Approximate values from a learned model for known or invented materials (not simulated directly)

Ca3MgBeC5N10 (C2/m, no. 12) by ML-r2SCAN+rVV10 => average electron effective mass 1.31 mₑ
Pa2SnO7 (R-3m) by ML-r²SCAN => predicted bandgap 3.11 eV